Surrogate-model predictions for known or invented materials:

- HgNi8Co3P8O32 [P1]: ML-r2SCAN+U mean electron mass 6.7 electron masses
- C6H9ClN2 [P-1]: ML-r2SCAN+rVV10 mean electron mass 5.0 electron masses
- NaNH2 [P1]: ML-r2SCAN mean electron mass 0.50 electron masses
- Lu3Al5O12 [Ia-3d]: ML-HSE06 with spin-orbit coupling where it matters, over all directions mean electron mass 0.75 electron masses